Estimated by a model fitted to DFT

ML-HSE06 predicts that Ni migration by the vacancy mechanism in SiC (F-43m) (3C, on Si's site, paired with a vacancy of Si, charge 0) has an energy barrier for diffusion (excluding formation) of 4.87 eV. ML-r2SCAN gives migration of interstitial Co in GeO2 (P3121) (α-quartz, charge +1) a diffusion barrier of 0.3 eV. ML-estimated r2SCAN gives B_Zr + V_Zr complex carrying total charge -5 in ZrO2 (tetragonal) a migration energy of 2.17 eV. ML-r2SCAN predicts that Zr migration by the interstitial mechanism in Si (Fd-3m) (diamond-cubic, charge 0) has a migration energy of 2.2 eV.